Estimates, from a fitted model

For each compound: ML-estimated energy gap [eV]; ML-estimated formation enthalpy [eV per atom]; ML-estimated total thermal conductivity [W/(m K)]
KTeClO3 = 3.5 -1.4 1.8
TlS0.98O0.02 = 1.1 -0.28 0.55
monoclinic Mo0.4W0.6O2 (P21/c, no. 14) = 0.75 -2.1 12
AlGaS3 = 3.4 -1.2 2.1
Na2Co3Si2.7C0.3O10 = 3.6 -2.3 2.4
Sr2ScFe0.9Bi0.1O5 = 2.3 -3.0 4.1
Ba2SrWO6 = 3.6 -3.0 1.6
CsBa4(BN2)3 = 3.1 -1.1 1.6